Example 2.3. Co2Mn2O7 has an ML-estimated bulk modulus B of 210 GPa. Example 2.3. Ba2InPd2 has an ML-estimated bulk modulus B of 48 GPa. Example 2.3. BaGa9Ir2 has an ML-estimated bulk modulus B of 80 GPa. Example 2.3. BaO6PtRu has an ML-estimated bulk modulus B of 90 GPa. Example 2.3. Br2O6Zn (P21, monoclinic) has an ML-estimated bulk modulus B of 22 GPa. Example 2.3. Ag2P (P4/nmm, tetragonal) has an ML-estimated bulk modulus B of 76 GPa. Example 2.3. Bi1.69Sb0.31Te3 has an ML-estimated bulk modulus B of 34 GPa.